ML-r2SCAN predicts that tetragonal Mn2Mo3N5Ti (space group I-42d) has a cohesive energy with spin-orbit coupling of 5.51 eV/atom.